# Neural-network predictions for real and hypothetical materials

ML-r2SCAN meta-GGA gives Ga2AsSb(110) covered by Ti2AlC an interfacial energy γ of -0.1 J/m². ML-r2SCAN meta-GGA gives YNi3 on SiGe(110) an interfacial energy γ of -0.4 J/m².